Estimates from a network trained on simulations for possibly hypothetical materials.

ML-r2SCAN+rVV10 with HSE06 band edges run on Fm-3m AgCl(110) on P-4m2 Si3Ge(112) [diamond structure (110)] finished: valence band lineup (AgCl measured from Si3Ge) = -1.6 eV
ML-r2SCAN+rVV10 with HSE06 band edges run on 6H SiC (0001)B deposited on AlGaN2 (110) [wurtzite (10-10)], fit 3 finished: valence band lineup (SiC measured from AlGaN2) = 1.2 eV
ML-r2SCAN+rVV10 with HSE06 band edges run on GaAs (110) deposited on Mg3Sb2 (10-11) finished: valence band lineup (GaAs measured from Mg3Sb2) = -0.5 eV
ML-r2SCAN+rVV10 with HSE06 band edges run on Sb2Se3 (100) deposited on CuGaS2 (110) finished: valence band lineup (Sb2Se3 measured from CuGaS2) = -0.4 eV